Predictions of a model fitted to DFT for possibly hypothetical materials (not calculations)

Crystal & Theory & Density [g/cm³] \\
\hline
amorphous Ge$_{25}$Mg$_{17.4}$O$_{38}$N$_{19.6}$ & an ML model of a learned potential & 3.6 \\
amorphous Ta48Sr22Se20Sc10 oxide & an ML model of a learned potential & 5.7 \\
amorphous Si51Mg49 oxide & an ML model of a learned potential & 2.6 \\
amorphous Al45Si34Ag21 oxide & an ML model of a learned potential & 3.0 \\
amorphous Si-Al-O (cation ratio Si:Al = 63:37) & an ML model of a learned potential & 2.4 \\
amorphous Si58Y31Sc11 oxynitride with 12% N & an ML model of a learned potential & 3.5 \\
amorphous Sc-Si-Al-O (cation ratio Sc:Si:Al = 55:28:17) & an ML model of a learned potential & 3.2 \\
amorphous Si$_{16.2}$Mg$_{12.5}$Al$_{7.9}$Ti$_{5}$O$_{42.1}$N$_{16.4}$ & an ML model of a learned potential & 2.9 \\